formula; method; result
rhombohedral InGaZnO₄(112̄0) deposited on tetragonal SnO₂(110); ML-r2SCAN+rVV10 with HSE06 band edges; valence band step from SnO₂ to InGaZnO₄ 0.9 eV
cubic RbCl(100) deposited on tetragonal Y₂Ge₂O₇(001); ML-r2SCAN+rVV10 with HSE06 band edges; valence band step from Y₂Ge₂O₇ to RbCl 0.2 eV